These calculated values have been blurred a little, so none is exact

Calculations on one Al atom in place of a host Si atom adjacent to one Cu atom in an interstitial position in Si-I with approximate HSE06 yield a binding energy for E_F pinned at mid-gap of 0.73 eV.

With approximate HSE06, we obtain for a vacancy on the O sublattice and the Mg-on-Hf substitution side by side in HfO2 in Pca21 a binding energy of the 0 complex of 1.76 eV.

With approximate HSE06, we obtain for the C_Si-C_Si pair in 3C-SiC a binding energy (positive if they attract) (C_Si(0) + C_Si(0) → C_Si–C_Si(0)) of -0.1 eV.

Calculations on a single O vacancy in the first coordination shell of substitutional W on the Hf site in HfZrO4 in Pc (an ordered alloy) with approximate HSE06 yield an association energy for W_Hf(0) + v_O(0) → W_Hf–v_O(0) of 0.98 eV.

Calculations on substitutional aluminum on the silicon sublattice paired with substitutional tin on the silicon sublattice in α-quartz SiO2 with approximate HSE06 yield a binding energy (positive if they attract) (Al_Si(0) + Sn_Si(0) → Al_Si–Sn_Si(0)) of 0.02 eV.

Calculations on a single Al atom replacing Ga with the S_N substitutional defect as its nearest neighbour in hexagonal GaN with approximate HSE06 yield a binding energy in the neutral charge state of -0.59 eV.

Calculations on the Mg-on-Ga substitution and Mg at a site normally held by Ga side by side in zinc-blende GaAs in F-43m with approximate HSE06 yield a binding energy (positive if they attract) (between neutral defects) of -0.36 eV.

Calculations on the N_O-Si_Al pair in theta-Al2O3 in C2/m with approximate HSE06 yield an energy gain upon N_O(-1) + Si_Al(+1) → N_O–Si_Al(0) of 1.14 eV.